Estimated by a model fitted to DFT

ML-predicted r2SCAN+rVV10 run on film of P4/mbm Nb₃Si₂(110) on I4₁md NbP(101) finished: W_sep = 4.24 J/m2
ML-predicted r2SCAN+rVV10 run on film of Fd-3m PrMg₂(110) on Fm-3m NaBr(100) (remark: this method failed a lab check: work of separation) finished: W_sep = 0.43 J/m2
ML-predicted r2SCAN+rVV10 run on film of I4/mmm MoSi₂(110) on Fm-3m Pd(110) finished: W_sep = 4.32 J/m2
ML-predicted r2SCAN+rVV10 run on film of Im-3 IrAs₃(100) on Pnma SrZrO₃(001) finished: W_sep = 0.82 J/m2